Task: estimate the ML-r2SCAN+rVV10 result for the orthorhombic YCuS₂ (001)/cubic AlAs (110) interface (remark: this method failed a lab check).
Answer: W_sep 0.59 J m⁻²

Q: What does ML-r2SCAN+rVV10 give for the tetragonal LiOH (001)/cubic TiPtGe (110) interface (remark: this method failed a lab check)?
A: The W_sep is 0.85 J m⁻².

Q: What does ML-r2SCAN+rVV10 give for the cubic Y₂Ti₂O₇ (100)/trigonal Se (101̄0) interface (remark: this method failed a lab check)?
A: The W_sep is 0.42 J m⁻².

Task: estimate the ML-r2SCAN+rVV10 result for the rhombohedral PtCoO₂ (0001)/cubic AlP (110) interface (remark: this method failed a lab check).
Answer: W_sep 4.30 J m⁻²

Task: estimate the ML-r2SCAN+rVV10 result for P4/mmm FeNi(100) on P63/mmc InGaO3(0001) (remark: this method failed a lab check).
Answer: W_sep 1.97 J m⁻²

Q: What does ML-r2SCAN+rVV10 give for P63/mmc Nb4AlC3(0001) on P-3m1 Ti2O(0001), fit 2 (remark: this method failed a lab check)?
A: The W_sep is 4.74 J m⁻².

Task: estimate the ML-r2SCAN+rVV10 result for P4/nmm BaHCl(001) on P21/m HfSe3(001) (remark: this method failed a lab check).
Answer: W_sep 0.24 J m⁻²

Task: estimate the ML-r2SCAN+rVV10 result for P-4m2 InGaSb2(100) [zincblende (110)] on Fm-3m Ar(111) (remark: this method failed a lab check).
Answer: W_sep 0.12 J m⁻²

Task: estimate the ML-r2SCAN+rVV10 result for the monoclinic ZrS₃ (001)/SiO₂ (100) [I4̄2d] interface (remark: this method failed a lab check).
Answer: W_sep 0.65 J m⁻²

Task: estimate the ML-r2SCAN+rVV10 result for the rhombohedral ZnPdF₆ (011̄2)/cubic NaCl (100) interface (remark: this method failed a lab check).
Answer: W_sep 0.28 J m⁻²

Task: estimate the ML-r2SCAN+rVV10 result for the cubic NbN (100)/tetragonal Ba₃In₂O₆ (001) interface (remark: this method failed a lab check).
Answer: W_sep 1.39 J m⁻²

Task: estimate the ML-r2SCAN+rVV10 result for the cubic Nb (100)/rhombohedral NaHF₂ (011̄2) interface (remark: this method failed a lab check).
Answer: W_sep 0.53 J m⁻²

Q: What does ML-r2SCAN+rVV10 give for the cubic CoSi (100)/tetragonal TlInSe₂ (100) interface (remark: this method failed a lab check)?
A: The W_sep is 0.91 J m⁻².

Task: estimate the ML-r2SCAN+rVV10 result for the tetragonal Pd₄S (110)/orthorhombic CaTiO₃ (001) interface (remark: this method failed a lab check).
Answer: W_sep 1.31 J m⁻²

Q: What does ML-r2SCAN+rVV10 give for the cubic HgF₂ (110)/NaCdN (110) [F4̄3m] interface (remark: this method failed a lab check)?
A: The W_sep is 2.05 J m⁻².

Q: What does ML-r2SCAN+rVV10 give for the tetragonal LaSF (001)/cubic MgSe (100) interface (remark: this method failed a lab check)?
A: The W_sep is 0.77 J m⁻².